Estimates, from a fitted model

ML-estimated electrical resistivity [μΩ cm]
Ti$_6$Ni$_{16}$Ge$_7$ 433
Hf2P5 135
CeRe$_2$P 126
DyMnSe 184
BaZn$_{0.97}$Ga$_{0.03}$Si 133
Ti$_3$Si [Pm$\bar{3}$n, cubic] 102
CuBaAsF 225
Ce$_2$GaC 154
Al2Mo3Ni 63
EuGe$_5$ 132
YNi$_2$Au$_2$C 52
CdCo4Ni2Se9 219
Rh$_3$Se$_4$ 183
AsPtW 223
Ge$_7$Ru$_3$ 111
CaAu0.1Ni0.9As 56
La$_4$P$_9$Pt$_8$ [Cmcm, orthorhombic] 66
Ta$_4$P$_5$ 149
V$_2$GaN$_{0.8}$Pt$_{0.2}$ 116
Nb$_{0.2}$V$_{0.8}$C$_{0.93}$ 66